Surrogate-model predictions

With ML-HSE06, we obtain for the Ca_Ga-Fe_i complex in alpha-GaN (remark: shallow levels aren't counted) a charge transition level (+2/+1) below the conduction band minimum of 2.66 eV. Calculations on a complex of an extra, interstitial Cl atom and interstitial O in 4H-SiC with estimated HSE06 yield a charge-conserving binding energy for Cl_i(-1) + O_i(0) → Cl_i–O_i(-1) of 1.75 eV. With estimated HSE06, we obtain for the N_O substitutional defect next to Lu on the Hf sublattice in HfO2 in Pca21 a binding energy (positive if they attract) (Lu_Hf(-1) + N_O(+5) → Lu_Hf–N_O(+4)) of 1.09 eV. Calculations on the 1NN complex of F occupying one O site with an extra Mn atom between lattice sites in rutile GeO2 with ML-HSE06 (remark: shallow levels aren't counted) yield a +4/+3 thermodynamic level (from VBM) of 0.8 eV. With ML-estimated HSE06, we obtain for carbon in place of one silicon atom next to yttrium substituting for silicon in quartz (SiO2) in P3221 a complex binding energy with E_F at the valence band's top of 0.84 eV. With estimated HSE06, we obtain for interstitial Co next to interstitial Co in diamond-cubic Ge in Fd-3m a fixed-charge binding energy for Co_i(+1) + Co_i(+1) → Co_i–Co_i(+2) of -0.19 eV. With surrogate HSE06, we obtain for N(i) in the -1 charge state in orthorhombic YF3 a rate-limiting migration barrier of 0.9 eV. With ML-predicted HSE06, we obtain for one Cr atom in an interstitial position and P occupying one Si site on neighbouring sites in silicon a binding energy (positive if they attract) (P_Si(+1) + Cr_i(+1) → P_Si–Cr_i(+2)) of -0.44 eV. Calculations on As on O's site next to Ge on In's site in bixbyite In2O3 with estimated HSE06 (remark: shallow levels aren't counted) yield a +2/0 level below the conduction band minimum of 0.9 eV. Calculations on the +1 state of As_O + V_O complex in ZrO2 in P21/c (monoclinic) with ML-estimated r2SCAN yield a diffusion barrier of 2.62 eV. With estimated HSE06, we obtain for Ga on Sn's site next to Si on Sn's site in α-SnO in P4/nmm (remark: shallow levels aren't counted) a ε(0/-1) measured down from the conduction band edge of 0.33 eV. With surrogate HSE06, we obtain for the Zr_Y substitutional defect directly beside substitutional Sc on the Y site in cubic Y2O3 a pair binding energy at total charge +1 of 0.1 eV. With ML-predicted HSE06, we obtain for the Ga_Al-N_O complex in α-Al2O3 a defect-pair binding energy for Ga_Al(0) + N_O(+3) → Ga_Al–N_O(+3) of 0.23 eV. With ML-HSE06, we obtain for substitutional Zn on the Ga site with Co at an interstitial site as its nearest neighbour in β-Ga2O3 in C2/m (remark: shallow levels aren't counted) a transition level for +2/+1 relative to the VBM of 0.4 eV. Calculations on Ge on Hf's site next to interstitial Cr in HfZrO4 in Pc (an ordered alloy) with estimated HSE06 yield a binding energy with the Fermi level at mid-gap of 0.89 eV. Calculations on In occupying one Al site adjacent to Be substituting for Al in 2H-AlN with ML-HSE06 yield a pair binding energy for a Fermi level at mid-gap of 0.08 eV. Calculations on B at a La site paired with a Cr_i interstitial in hexagonal La2O3 in P-3m1 with ML-estimated HSE06 (remark: shallow levels aren't counted) yield a CBM-referenced depth of ε(+4/+3) of 3.6 eV. With ML-predicted HSE06, we obtain for the Cl-on-O substitution directly beside an interstitial Li atom in rock-salt MgO (remark: shallow levels aren't counted) a +2/0 level relative to the VBM of 6.37 eV. Calculations on C on N moving with a neighbouring V_N, q = 0 in β-Si3N4 with surrogate r2SCAN yield a rate-limiting migration barrier of 4.79 eV.